## ZrGaAl2 in P4/mmm
ML-DFT (r2SCAN) results
maximum Drude plasma frequency: 7.14 eV

## La8Te2As4Se in C2/c
ML-r2SCAN+rVV10 results
maximum Drude plasma frequency: 3.00 eV

## Ta2Co4Sb3Os4 in P3m1
ML-DFT (r2SCAN) results
maximum Drude plasma frequency: 2.27 eV

## NbRh9Si2 in P4/mmm
ML-DFT (r2SCAN) results
maximum Drude plasma frequency: 4.91 eV

## SrRuAuGaSi in P4/nmm
ML-DFT (r2SCAN) results
maximum Drude plasma frequency: 4.71 eV

## Ta<sub>2</sub>GaSi<sub>2</sub> in #127
ML-DFT (r2SCAN) results
maximum Drude plasma frequency: 4.09 eV

## Mn<sub>2</sub>SbPd<sub>12</sub>Au<sub>8</sub> in #123
ML-DFT (r2SCAN) results
maximum Drude plasma frequency: 4.73 eV

## FeRu6Au5 in Cmmm
ML-DFT (r2SCAN) results
maximum Drude plasma frequency: 4.57 eV

## Al<sub>7</sub>Zn in #71
ML-DFT (r2SCAN) results
maximum Drude plasma frequency: 10.14 eV

## Tm<sub>2</sub>PtN in #166
ML-DFT (r2SCAN) results
maximum Drude plasma frequency: 5.00 eV

## Cu<sub>5</sub>P<sub>2</sub>Al in #55
ML-DFT (r2SCAN) results
maximum Drude plasma frequency: 4.55 eV

## Sb2Pt7As2 in Immm
ML-DFT (r2SCAN) results
maximum Drude plasma frequency: 4.10 eV

## Ge4CuZn3 in I4/mmm
ML-DFT (r2SCAN) results
maximum Drude plasma frequency: 7.68 eV

## Ba<sub>2</sub>Pt<sub>4</sub>Al<sub>3</sub>Ti in #12
ML-DFT (r2SCAN) results
maximum Drude plasma frequency: 3.18 eV

## Y2IrIn16 in R3m
ML-DFT (r2SCAN) results
maximum Drude plasma frequency: 3.58 eV

## TaAl2Ge2Mo12Rh5 in P3m1
ML-DFT (r2SCAN) results
maximum Drude plasma frequency: 3.52 eV

## CuZnSiP<sub>3</sub> in #74
ML-DFT (r2SCAN) results
maximum Drude plasma frequency: 1.98 eV

## LaY2S4 in Cmcm
ML-r2SCAN+rVV10 results
maximum Drude plasma frequency: 3.21 eV

## BaNbRh in P4/nmm
ML-DFT (r2SCAN) results
maximum Drude plasma frequency: 3.84 eV

## RuAgZn<sub>2</sub> in #123
ML-DFT (r2SCAN) results
maximum Drude plasma frequency: 5.27 eV

## AgCa6Ba6N6 in No. 113
ML-r2SCAN+rVV10 results
maximum Drude plasma frequency: 1.65 eV

## Ni<sub>2</sub>PdSb in #139
ML-DFT (r2SCAN) results
maximum Drude plasma frequency: 6.17 eV

## HfMg<sub>3</sub>Pd<sub>4</sub> in #123
ML-DFT (r2SCAN) results
maximum Drude plasma frequency: 5.77 eV

## Sc<sub>4</sub>AsTe<sub>4</sub> in #87
ML-DFT (r2SCAN) results
maximum Drude plasma frequency: 2.89 eV